Estimates for ideal, clean interfaces

When a tantalum hemicarbide (0001)/monoclinic molybdenum dioxide (10-1) stack is calculated with surrogate r²SCAN+rVV10, the work of separation W_sep is 3.88 J/m².

When a V3B4(001)/titanium(10-10) stack is calculated with surrogate r²SCAN+rVV10, the work of separation W_sep is 5.34 J/m².

We ran surrogate r²SCAN+rVV10 on a palladium silicide (11-21)/BaAg2(011) stack and found that its work of separation W_sep is 1.75 J/m².

We ran surrogate r²SCAN+rVV10 on an Ir3Si(110)/barium molybdate (112) stack (remark: this method failed a lab check: work of separation) and found that its work of separation W_sep is 1.23 J/m².

We ran surrogate r²SCAN+rVV10 on P63/mmc Dy(0001) on Fd-3m Ti2C(100) and found that its work of separation W_sep is 2.71 J/m².

When a BaMg2Sb2(0001)/rubidium oxide (111) stack is calculated with surrogate r²SCAN+rVV10, the work of separation W_sep is 1.36 J/m².

We ran surrogate r²SCAN+rVV10 on P6/mmm LaZn5(10-10) on Pa-3 PdAs2(100) and found that its work of separation W_sep is 2.35 J/m².

We ran surrogate r²SCAN+rVV10 on P-31m Ta2N(11-2-1) on P63/mmc Ru(0001) and found that its work of separation W_sep is 4.91 J/m².

When a TbHg(110)/cubic tantalum nitride (100) stack is calculated with surrogate r²SCAN+rVV10, the work of separation W_sep is 2.27 J/m².

We ran surrogate r²SCAN+rVV10 on an iridium oxide (101)/potassium antimonide (0001) stack (remark: this method failed a lab check: work of separation) and found that its work of separation W_sep is 1.04 J/m².

We ran surrogate r²SCAN+rVV10 on a Zr3Si(100)/BST50(110) [perovskite (100)] stack (remark: this method failed a lab check: work of separation) and found that its work of separation W_sep is 2.93 J/m².

We ran surrogate r²SCAN+rVV10 on a MgBe2N2(0001)/molybdenum diselenide (0001) stack and found that its work of separation W_sep is 0.36 J/m².

When a SrMg2Bi2(0001)/silver indium sulfide (110) stack is calculated with surrogate r²SCAN+rVV10, the work of separation W_sep is 0.89 J/m².

When a trinickel diselenide (10-11)/BaZrN2(001) stack is calculated with surrogate r²SCAN+rVV10 (remark: this method failed a lab check: work of separation), the work of separation W_sep is 1.32 J/m².

When a pentamolybdenum trisilicide (110)/niobium diantimonide (10-1) stack is calculated with surrogate r²SCAN+rVV10, the work of separation W_sep is 2.27 J/m².

We ran surrogate r²SCAN+rVV10 on a chromium(100)/potassium(110) stack and found that its work of separation W_sep is 0.71 J/m².

When a zirconium(0001)/HfRu(110) stack is calculated with surrogate r²SCAN+rVV10, the work of separation W_sep is 4.13 J/m².

We ran surrogate r²SCAN+rVV10 on a Ta3B2(111)/tantalum nitride (10-11) [P-62m] stack and found that its work of separation W_sep is 3.97 J/m².

We ran surrogate r²SCAN+rVV10 on a bcc tungsten(110)/barium tungstate (001) stack (remark: this method failed a lab check: work of separation) and found that its work of separation W_sep is 1.25 J/m².

When a chromium(100)/tantalum phosphide (001) stack is calculated with surrogate r²SCAN+rVV10, the work of separation W_sep is 3.81 J/m².

We ran surrogate r²SCAN+rVV10 on Im-3m Na(100) on P63/mmc Ru2B3(10-11) and found that its work of separation W_sep is 1.67 J/m².

When an yttrium dodecaboride (100)/Gd3NbO7(010) stack is calculated with surrogate r²SCAN+rVV10 (remark: this method failed a lab check: work of separation), the work of separation W_sep is 1.4 J/m².

We ran surrogate r²SCAN+rVV10 on a scandium trialuminide (111)/tetragonal molybdenum dioxide (101) stack and found that its work of separation W_sep is 2.66 J/m².

We ran surrogate r²SCAN+rVV10 on a sodium(100)/calcium(100) stack and found that its work of separation W_sep is 0.57 J/m².

We ran surrogate r²SCAN+rVV10 on indium tantalate (−111) with a palladium(111) overlayer (remark: this method failed a lab check: a work of adhesion's change between two substrates) and found that its work of separation W_sep is 1.26 J/m².

We ran surrogate r²SCAN+rVV10 on P63/mcm Zr5Si3(10-10) on Pnma SnSe(100) (remark: this method failed a lab check: work of separation) and found that its work of separation W_sep is 2.37 J/m².

When a strontium pyroniobate (010)/hexagonal silicon nitride (10-10) stack is calculated with surrogate r²SCAN+rVV10, the work of separation W_sep is 1.79 J/m².

We ran surrogate r²SCAN+rVV10 on a Sr3SnO(110)/scandium niobate (010) stack (remark: this method failed a lab check: work of separation) and found that its work of separation W_sep is 0.96 J/m².

We ran surrogate r²SCAN+rVV10 on P6/mmm HfB2(0001) on Pbcn W2C(010) and found that its work of separation W_sep is 5.62 J/m².

When a cadmium tin arsenide (100)/barium calcium tungstate (110) stack is calculated with surrogate r²SCAN+rVV10, the work of separation W_sep is 0.61 J/m².

We ran surrogate r²SCAN+rVV10 on P21/m Ir4Si5(001) on Cmcm SnSe(010) (remark: this method failed a lab check: work of separation) and found that its work of separation W_sep is 1.03 J/m².

When a copper(111)/YMg(110) stack is calculated with surrogate r²SCAN+rVV10, the work of separation W_sep is 2.77 J/m².